Rough figures, taken from calculations and perturbed at random.

With approximate r²SCAN, the E_seg per defect for a Σ27(115) grain boundary in Cu with S in hole 1 is about -0.38 eV.
The short answer is that the approximate r²SCAN energy at the As site in bulk In0.5Ga0.5As relative to the main interface site for substitutional C on the As or P site at the In0.5Ga0.5As/InP(001) heterointerface (at a coverage of 1.43 × 10¹⁴ atoms cm⁻²) is about -0.09 eV.
Question: For substitutional F on the O site complexed with substitutional S on the O site (F_O–S_O) in baddeleyite-type HfO2 (remark: F_O–S_O(+7) is lower with its parts further apart; F_O–S_O(+7) may not be converged; the host may rearrange around S_O(+6); S_O(+6) may not be converged; a level of F_O–S_O may be missing), what is the binding energy Eb for (F_O-S_O)⁷⁺ formed from F_O⁺ + S_O⁶⁺ (positive = bound) in approximate r²SCAN? Answer: about -0.9 eV.
Q: What is the approximate HSE trap level Et − Ev (2+/0) for substitutional F on the O site complexed with substitutional Hf on the Ga site (F_O–Hf_Ga) in β-Ga2O3 (remark: F_O–Hf_Ga(0) has rearranged away from the named sites; at or just beyond a band edge in HSE06)? A: about 4.6 eV.
Turning to Pb(111) deposited on CaCO3(10−14), the approximate r²SCAN+rVV10 with HSE06 band edges electron barrier height amounts to about 3.37 eV.
Modelling diffusion of Ti-site Ta via Ti vacancies in hcp Ti (P63/mmc) with approximate r²SCAN, one finds that the activation energy of diffusion is 2.93 eV.
Our approximate HSE06 + SOC estimate of the Ev(first layer) - Ev(second layer) for the interface of Si1−xGex (x = 0.65625) with Ge1−xSnx (x = 0.0625) (substrate: Ge(001)) is about -0.46 eV.
The binding energy Eb for Fermi energy at mid-gap (positive = bound) for a fluorine divacancy (V_F–V_F) in α-CaF2, according to approximate HSE, is about -0.9 eV.
Property: impurity energy on the As sublattice in the first atomic plane of In0.25Ga0.75As, referenced to the principal interfacial site; system: C in place of As at the interface of In0.25Ga0.75As on GaAs(001) (1.56×10¹⁴ per cm²); approximate HSE value: 0.0 eV.
Modelling Cu migration by the vacancy mechanism in Nb (Im-3m, bcc, on Nb's site, paired with a vacancy of Nb) with approximate r²SCAN, one finds that the binding energy of the solute-vacancy pair (positive when bound) is 0.4 eV.
If approximate r²SCAN+rVV10 with HSE06 band edges is used for phosphorene on PdSe2, the resulting Ec(top layer) - Ec(bottom layer) is -0.3 eV.
Approximate HSE predicts the metastable trap depth Ec − Et (2+/+) for substitutional F on the O site complexed with substitutional F on the O site (F_O–F_O) in α-quartz SiO2 (P3221) to be about 2.96 eV.
